Surrogate-model predictions for possibly hypothetical materials:

ML-r2SCAN+rVV10 run on La3BiN [P1] finished: compression modulus = 54 GPa
ML-r2SCAN+rVV10 run on Ba2CrNpS6 [C2/m] finished: CBM effective mass = 2.53 mₑ
ML-hybrid DFT (HSE06) run on Al4Mo2O9 [C2/m] finished: clamped-ion dielectric permittivity ε(∞) = 3.74
ML-r2SCAN+U run on CsThBr5 [C2/c] finished: CBM effective mass = 22.0 mₑ
ML-DFT (r2SCAN) run on SrZnH4 [Pnma], (100)-oriented surface finished: ionization potential = 5.51 eV
ML-DFT (r2SCAN) run on Si9Sb8As4 [P1] finished: hole effective mass = 0.38 mₑ
an ML model of a learned potential run on melt-quenched amorphous S75As16Si9 finished: ρ = 2.23 g/cm^3
ML-r2SCAN+rVV10 run on rhombohedral CdCl2(0001)/WC-type MoP(10-10) (remark: this method failed a lab check) finished: work of separation W_sep = 0.28 J/m2
ML-r2SCAN+rVV10 run on C9H6S2 [P-1] finished: hole effective mass = 4.0 mₑ
an ML model of the bands' velocities (r2SCAN, with PBEsol's spin-orbit correction) run on Sr4GaBiAu6 [R-3m] finished: r2SCAN plasma frequency = 3.06 eV
ML-DFT (r2SCAN) run on Cu7Ir2I7 [Fm-3m] finished: average linear thermal expansion coefficient at room temperature = 20.5 ppm/K
ML-r2SCAN+rVV10 run on PtZn2Sn [P4_2/mnm] finished: compression modulus = 114 GPa